# Properties predicted by machine learning for known or invented materials (not calculations)

We ran ML-DFT-r2SCAN on MnSi(010) surface (Pmmn, no. 59) and found that its surface energy is 1.63 J/m².
We ran ML-DD-r2SCANH with spin-orbit coupling on BeWO4 (P2/c, no. 13) and found that its predicted band gap is 5.23 eV.
When Ag3NiNbO5 (C2/m) is calculated with ML-r2SCAN+U, the bulk modulus is 123 GPa.
We ran ML-DFT-r2SCAN on Mn2Er2Se5 (P-3m1, no. 164) and found that its electronic permittivity by r2SCAN is 7.41.
When CsNa2TlSiO4 (Ima2) is calculated with ML-r2SCAN and r2SCAN+rVV10, the static permittivity is 9.5.
When CoRuGa2 (P4/mmm) is calculated with ML-DFT-r2SCAN, the plasma frequency is 4.72 eV.
We ran ML-r2SCAN+rVV10 on Y(0001)/PtCoO2(11−20) (remark: this method failed a lab check) and found that its work of separation is 4.87 J/m².
We ran ML-r2SCAN+rVV10 with HSE06 band edges on the CdCN2(11-20)/Na2Se(111) heterojunction, lattice match 2 and found that its valence offset (film less substrate) is 0.02 eV.
We ran ML-r2SCAN+rVV10 with HSE06 band edges on single-layer HfSe2 on a Re(0001) electrode (remark: this method failed a lab check) and found that its electron barrier is 0.21 eV.
We ran ML-r2SCAN+rVV10 on GaSiO (R-3m, no. 166) and found that its mean electron mass is 0.257 electron masses.
We ran ML-r2SCAN+rVV10 on Zr6Ge5 (Ibam, no. 72) and found that its shear modulus is 82 GPa.
When ScGa3O6 (P-1, no. 2) is calculated with ML-DFT-r2SCAN, the mean linear thermal expansion at 300 K is 5.0 ppm/K.
When CrW2N6 (Pmn21) is calculated with ML-DFT-r2SCAN, the resistivity at 300 K is 59 μΩ cm.
We ran ML-DFT-r2SCAN on NaCaRu4As4 (Cmmm, no. 65) and found that its predicted band gap is 0.00 eV.
When Sc5Nb6P12(0001) surface (R-3m, no. 166) is calculated with ML-DFT-r2SCAN, the surface energy is 0.74 J/m².
When Ag(001)/ZrO2-terminated BaZrO3(001) is calculated with ML-r2SCAN+rVV10 with HSE06 band edges, the electron barrier is 1.64 eV.